Approximate values: calculated results with some random noise added.

When In0.25Ga0.75As0.1875Sb0.8125/In0.1875Ga0.8125As0.0625Sb0.9375 on Al0.9375Ga0.0625Sb(001) is treated with approximate HSE06 + spin-orbit coupling, the electron barrier from In0.25Ga0.75As0.1875Sb0.8125 into In0.1875Ga0.8125As0.0625Sb0.9375 is 0.0 eV.
Approximate HSE06 + spin-orbit coupling | In0.4375Al0.5625Sb/Al0.6875Ga0.3125Sb on GaSb(001) | hole barrier from In0.4375Al0.5625Sb into Al0.6875Ga0.3125Sb | about 0.13 eV
At the approximate PBE0 level, the ε(+1/0) − Ev for a titanium-on-hafnium substitution complexed with an aluminum-on-silicon substitution (Ti_Hf–Al_Si) in zircon-type HfSiO4 is 1.03 eV.
We consider a hydrogen interstitial complexed with a carbon-on-sulfur substitution (H_i–C_S) in 2H-WS2, for which the approximate HSE06 association energy (energy released on pairing) for Fermi energy at the conduction band edge is about 3.58 eV.
If you need the electron injection barrier shift for the Si0.5Ge0.5/amorphous Ti0.33(Si,Ge)0.67 interface (sample 4) with Al in place of Si at site 1 of layer 5 (neighboring atoms: 1 Ge and 3 Si), approximate r²SCAN (VASP, unrelaxed, k points: 4) gives 0.92 eV.
The short answer is that the approximate r2SCAN metastable ε(+3/+2) − Ev for S on O's site next to Zr on Ga's site in β-Ga2O3 (C2/m) is 0.69 eV.
Approximate HSE06 puts the Ec − ε(−1/−2) for N on O's site next to a vacancy of O in cubic Sc2O3 (Ia-3) (remark: at or just beyond a band edge in HSE06) at 0.47 eV.
When a nitrogen interstitial complexed with a sulfur-on-oxygen substitution (N_i–S_O) in baddeleyite-type HfO2 (remark: S_O–N_i(+1) can rearrange into a lower defect; S_O–N_i can rearrange into a lower defect; a level of S_O–N_i may be missing) is treated with approximate HSE06, the metastable Ec − ε(+2/+1) is about 4.12 eV.
Our approximate r2SCAN estimate of the metastable ε(+7/+6) − Ev for S on O's site next to Y on Hf's site in monoclinic HfO2 (P21/c) (remark: S_O–Y_Hf(+7) may not be converged; a level of S_O–Y_Hf may be missing) is 0.26 eV.
Note on a silicon-on-aluminum substitution complexed with a silicon-on-aluminum substitution (Si_Al–Si_Al) in sapphire (Al2O3): metastable ε(+2/+1) − Ev with approximate r2SCAN is 7.0 eV.
The approximate r2SCAN result for the association energy (energy released on pairing) for C_O⁻² + Va_O⁺² → (C_O–Va_O)⁰ of C on O's site next to a vacancy of O in HfO2 (Pca21) is about 1.24 eV.
With the approximate HSE06 functional, the energy barrier for three-dimensional migration for migration of the sulfur interstitial in Al5Y3O12 (Ia-3d, garnet, doubly positive) works out to 1.6 eV.
Note on C on B's site next to interstitial H in h-BN (P63/mmc): metastable ε(+1/0) − Ev with approximate r2SCAN is about 0.5 eV.
For reference, the approximate r²SCAN+rVV10 work of separation without relaxation for monolayer WSi2N4 on Sb(0001) is about 0.42 J/m2.
For Tl in place of Ge or Si at the interface of Si on Si0.75Ge0.25(001) (1.66×10¹⁴ per cm²) (remark: the alloy is an ordered stand-in), the interfacial segregation energy (Si bulk reference) at the approximate HSE06 level of theory is about -0.20 eV.
Here the upper bound for the barrier height of long-range 3-D migration for Va_S-mediated O_S diffusion in MoS2 (P6_3/mmc, bulk 2H, net charge 0) (remark: At the highest saddle the closed shell isn't the lowest electronic state; If the spin changes on the way, to 2 unpaired electrons, the barrier in r2SCAN could be as low as 2.74 eV; If the spin changes on the way, to 2 unpaired electrons, the barrier in HSE06 could be as low as 2.54 eV) is given by approximate r2SCAN as 5.67 eV.
